According to an ML model of a learned potential, amorphous Ge20As28Ga7Se45 has a ρ of 4.50 g/cm3.

According to ML-HSE06 hybrid DFT, LiYCd₄S₆ (R-3m) has a predicted electronic band gap of 2.56 eV.

At the ML-r2SCAN meta-GGA level, Sr₈Ni₅Pt (R-3m) shows an intraband plasma frequency of 2.01 eV.

According to ML-HSE06 hybrid DFT, Sr₆InCr(BSe₃)₆ (R-3) has a predicted electronic band gap of 1.96 eV.

According to ML-r²SCAN+rVV10, cubic ZrO₂(110)/Cu₂O(110), coincidence cell 2 (remark: this method failed a lab check) has an ideal work of separation of 1.80 J m⁻².

According to ML-r²SCAN with HSE06's shift, melt-quenched amorphous TeO₂-P₂O₅-SiO₂ (29 mol% P₂O₅ and 3.9 mol% SiO₂, balance TeO₂) (remark: a learned potential made the glass; this method failed a lab check) has a predicted Tauc gap of 3.75 eV.

At the ML-r2SCAN meta-GGA level, the Sr₁₀As₂Se₇(10-1) surface (P2₁/c) shows an ionization potential of 3.51 eV.

According to ML-HSE06 + SOC, the interface of GaAs with In₀.₁₈₇₅Al₀.₃₇₅Ga₀.₄₃₇₅As grown on GaAs(110) (remark: this method failed a lab check) has a conduction band offset of the second layer with respect to the first layer of 0.20 eV.

According to ML-r²SCAN+rVV10 with HSE06 band edges, Ba vacancy in BaMgSnGeSe6 (P212121) (in the growth that favours it most) (remark: further charges may be stable) has a formation energy with the Fermi level at midgap of 1.25 eV.

At the ML-r²SCAN+rVV10 with HSE06 band edges level, Zr(0001) on LaOBr(001) (matlockite structure) shows an n-SBH of 1.02 eV.

According to ML-r²SCAN+rVV10, melt-quenched amorphous Ag₁₇As₁₆Se₆₇ (remark: a learned potential made the glass) has an E-modulus of 22.6 GPa.

According to ML-HSE06 on a learned potential's paths, Gd diffusion via vacancies in Gd₂Ge₂O₇ (P4₁2₁2) (ion charge: 3, path: the easiest) has a migration barrier of 2.39 eV.

According to ML-r2SCAN meta-GGA, a dilute Sb solute in Al (P63/mmc) has an enthalpy of solution from the pure element of 1.34 eV.

According to ML-r²SCAN+rVV10 with HSE06 band edges, Ce(001) on KCl(001) (rock salt structure) has an n-SBH of 1.26 eV.

At the ML-RPBE level, the ZrAs(110) surface (Fm-3m) shows an energy of nitrogen adsorption with the revised Perdew–Burke–Ernzerhof (RPBE) functional of -0.54 eV.

According to ML-r²SCAN+rVV10, V₆Ag₅Te₂₄Pd₄ (Fmm2) has an E_form of -0.28 eV/atom.

According to ML-r2SCAN meta-GGA, the MgSc₂ZrO₆(11-23) surface (R3) has an ionization potential of 6.28 eV.

According to ML-HSE06 hybrid DFT, the CaScCF(001) surface (P2₁/m) (from the bulk band edges) has an ionization potential of 2.64 eV.

At the ML-r²SCAN, quasi-harmonic to first order level, Hf₃Pd₄Zn (P4/mmm) shows a direction-averaged linear expansion coefficient αL(300 K) computed with the r2SCAN functional of 11.3 10⁻⁶/K.

At the ML-r2SCAN meta-GGA level, RbW₁₈Mo₈Bi₄ (P4/mmm) shows a rigidity modulus of 57 GPa.

According to ML-r²SCAN+rVV10, amorphous Al49Sr34Y17 oxide (remark: a learned potential made the glass) has a formation energy of -3.35 eV/atom.

At the ML-r²SCAN+rVV10 level, the interface between Mo(110) and TeO₂(100) (paratellurite type) (remark: this method failed a lab check) shows an ideal work of separation of 3.44 J m⁻².

At the ML-HSE06 + SOC level, Zn0.1875Cd0.0625Mg0.75Te/AlAs0.0625Sb0.9375 on InSb(110) (remark: this method failed a lab check) shows a conduction band offset of the second layer with respect to the first layer of -0.36 eV.

At the ML-r²SCAN+rVV10 with HSE06 band edges level, the interface between Re(0001) and LiF(110) (rock salt type) shows an n-SBH of 6.04 eV.

At the ML-r²SCAN+rVV10 level, amorphous Ge36In23Lu41 (remark: a learned potential made the glass) shows a formation energy of -0.49 eV/atom.

At the ML-GW (G0W0@r²SCAN) level, Ho₃ScS₆ (Ia-3) (remark: 4f levels left out) shows a predicted electronic band gap of 3.51 eV.

At the ML-r²SCAN+rVV10 level, a-Al₅₇Y₄₃ (density 1.791 g/cm³) (remark: a learned potential made the glass) shows an E-modulus of 67 GPa.

At the ML-r2SCAN meta-GGA level, crystalline HfTaN2 on amorphous HfSiO4 with 4.5 O/nm² between them (remark: a learned potential made the glass) shows an unrelaxed W_sep of 3.64 J m⁻².

According to ML-DD-RSH-CAM, a C atom occupying an O lattice site (CO) in SrBiO₂Br (Cmcm) (remark: further charges may be stable) has a (0/-1) thermodynamic transition level above the valence band edge of 3.24 eV.

According to ML-r²SCAN+rVV10 with HSE06 band edges, 1L-PtSe₂ on a TiN(100) electrode (remark: this method failed a lab check) has an n-SBH of 0.49 eV.

At the ML-HSE06, on the structure from r²SCAN+U level, Rb₂Ni₃O₇ (P-1) shows a clamped-ion dielectric permittivity ε(∞) of 4.82.

According to ML-r2SCAN meta-GGA, the (001) surface of YCu4Bi8 (I4/mmm) has a surface formation energy of 0.25 J m⁻².